Machine-learning estimates, not calculations

crystal; theory; remark; work of separation [J/m²]
tetragonal NbGa3(001)/cubic Cu3TaTe4(100) interface; surrogate r2SCAN+rVV10; this method failed a lab check: work of separation; 0.95
Fm-3m TaC(100) on P21/c Pb2O3(100); surrogate r2SCAN+rVV10; this method failed a lab check: work of separation; 1.8